# Surrogate-model predictions for possibly hypothetical materials (not calculations)

Within ML-DFT (r2SCAN), Y$_2$O$_5$Ti [No. 63] (remark: without LO-TO splitting) is found to have a highest zone-center phonon of 777 cm-1.
Within ML-DFT (r2SCAN), N-Si glass (26 at.% Si, balance N, density 2.895 g/cm³) (remark: a learned potential made the glass) is found to have a static dielectric constant of 9.
Li$_4$RuO$_4$ (lithium ruthenium oxide) [No. 63] was studied in ML-DFT (r2SCAN), where its electronic permittivity by r2SCAN equals 4.6.
BaMgWO5 [P-1] was studied in ML-DFT (r2SCAN), where its predicted band gap equals 3.4 eV.
MgSi$_3$C$_2$N$_2$ [No. 115] was studied in ML-DFT (r2SCAN), where its electronic permittivity by r2SCAN equals 5.3.
Within ML-r²SCAN+rVV10 with HSE06 band edges, Fm-3m TiC(100) on Fm-3m K2Te(110) (remark: this method failed a lab check) is found to have an electron barrier of 1.5 eV.
a V$_2$AlC(0001) (P6$_3$/mmc)/Bi$_2$MgO$_6$(100) (P4$_2$/mnm) junction was studied in ML-r²SCAN+rVV10 (remark: this method failed a lab check), where its work of separation equals 6.2 J/m².
Within ML-DFT (r2SCAN), Cd and Nb on each other's sites in Cd3Nb2O8 [Cmce] (charge: 0) is found to have an energy to exchange two nearby atoms of 3.6 eV.
In$_3$Rb$_2$I$_3$O$_2$F$_8$ [No. 123] was studied in ML-r²SCAN and HSE06, where its static dielectric constant equals 8.
amorphous magnesium aluminum silicon oxide (Mg0.73Al0.23Si0.04O1.155) was studied in ML-DFT (r2SCAN) (remark: a learned potential made the glass), where its formation energy equals -2.9 eV/atom.
Within ML-r²SCAN+rVV10, amorphous Pb62Ti23Nb15 oxide (remark: a learned potential made the glass) is found to have a formation energy of -2.2 eV/atom.
a SiTe$_2$(01$\bar{1}$1) (P$\bar{3}$m1)/Ba$_3$MgNb$_2$O$_9$(0001) (P$\bar{3}$m1) stack was studied in ML-r²SCAN+rVV10 with HSE06 band edges (remark: this method failed a lab check), where its electron barrier equals 3.6 eV.
Within ML-DFT (r2SCAN), the (131) surface of Al2Zn5Cu15Si6Pd4 [Amm2] is found to have a work function of 4.7 eV.
Within ML-r²SCAN+rVV10, Hf$_2$Cd$_2$SbAs$_3$ [No. 17] is found to have a bulk modulus of 81 GPa.
Within ML-r²SCAN on a learned potential's paths, chromium vacancy diffusion in Cr-Al compound Cr$_3$Al [No. 194] (path: the easiest) is found to have a migration barrier of 1.1 eV.
The (101) face of In$_2$Ge$_2$O$_7$ [No. 96] (from the bulk band edges) was studied in ML-hybrid DFT (HSE06), where its ionization potential equals 8.9 eV.